Rough figures, taken from calculations and perturbed at random.

Property: relative energy of an interstitial in the bulk of Si₀.₅Ge₀.₅ (main interface site as zero); system: Li as an interstitial at the interface of Si0.5Ge0.5 on Si(001) (1.69×10¹⁴ per cm²) (remark: the alloy is an ordered stand-in); approximate DFT-HSE06 value: 0.0 eV.
We consider diffusion of the Re_Ir-Vac_Ir complex in Ir, for which the approximate DFT-r2SCAN single-vacancy formation energy is about 1.58 eV.
Density functional theory with approximate DFT-HSE06 puts the Eb (energy cost of separating the pair) for EF = Ev + Eg/2 for the Liᵢ–N_O pair in beta-Ga₂O₃ at 0.08 eV.
With exchange and correlation described by approximate DFT-HSE06, the metastable trap depth Ec − Et (0/1−) for the S_O–Li_Zn pair in ZnO is about 1.48 eV.
Q: What is the approximate DFT-r2SCAN valence band discontinuity ΔEv (positive if higher in GaAs) for the GaAs/Ge(110) interface? A: -0.36 eV.
For Cl on O's site next to Si on Zr's site in monoclinic ZrO2 (P21/c), the approximate DFT-HSE06 trap depth Ec − Et (1+/1−) is about 0.19 eV.
In approximate DFT-HSE06, the highest transition-state energy among solute hops associated with Zr migration by the vacancy mechanism in YOF (R-3m, rhombohedral, on Y's site, paired with a vacancy of Y, charge -2) (remark: In r2SCAN the search met a form with two or more host atoms on other elements' sites, 3.0 eV under the path's top) is about 3.12 eV.
For Si-site As at the junction of amorphous Ti₀.₆₂(Si,Ge)0.38 with Si₀.₅Ge₀.₅ (sample no. 1, layer 4, site no. 2, local environment: 2 Ge, 2 Si), approximate r²SCAN (VASP, relaxed, k points: 4) gives the bulk-to-site segregation energy as about -0.78 eV.
Property: conduction band discontinuity ΔEc (positive if higher in Ge); system: the Si₀.₂₁₈₇₅Ge₀.₇₅Sn₀.₀₃₁₂₅–Ge heterointerface, strained to Ge (001); approximate HSE06 + spin-orbit coupling value: about -0.26 eV.
With exchange and correlation described by approximate r²SCAN with HSE06 band edges, the Schottky barrier Φn for a Ni₂Si/Si (110) stack, with segregated Sc (remark: this method failed its lab check) is 0.48 eV.
The short answer is that the approximate DFT-r2SCAN 3D migration energy Em (upper bound) for B migration by the interstitial mechanism in HfO2 (P21/c, monoclinic, charge +3) is about 3.41 eV.
Approximate HSE06 + spin-orbit coupling puts the conduction band discontinuity ΔEc (positive if higher in Si₀.₁₅₆₂₅Ge₀.₈₄₃₇₅) for Ge/Si0.15625Ge0.84375 on Ge0.90625Sn0.09375(001) at 0.3 eV.
In the case of the Zr_Si–C_O pair in alpha-quartz SiO₂ (remark: C_O–Zr_Si(-1) has rearranged away from the named sites; C_O–Zr_Si(-2) has rearranged away from the named sites), the trap level Et − Ev (1−/2−) from approximate DFT-HSE06 is about 5.23 eV.
The approximate DFT-HSE06 prediction for the Eb (energy cost of separating the pair) for neutral defects of W on In's site next to Zr on In's site in bixbyite In2O3 (Ia-3) is -0.36 eV.
Modelling Mn migration by the interstitial mechanism in ZnSe (F-43m, zinc-blende, charge +1, unpaired electrons: 4) with approximate DFT-HSE06, one finds that the energy barrier for three-dimensional migration is 0.3 eV.
Checked the approximate r²SCAN+rVV10 with HSE06 band edges Schottky barrier Φp for a film of ScSb (100) (Fm3̄m) on SrCaGe (001) (Pnma) (remark: this method failed a lab check: a barrier's change between two metals on one substrate) and got 0.3 eV.
According to approximate r²SCAN+rVV10 with HSE06 band edges, the conduction band discontinuity ΔEc (positive if higher in HfS₂) for the 2D heterostructure HfS₂/MoO₃ (remark: unreliable, as it has next to no gap) equals about 1.23 eV.
The value we adopt for the approximate DFT-HSE06 metastable trap level Et − Ev (5+/4+) of N on O's site in HfO2 (Pca21) (remark: the host may rearrange around N_O(+5); N_O(+5) may not be converged) is 0.44 eV.
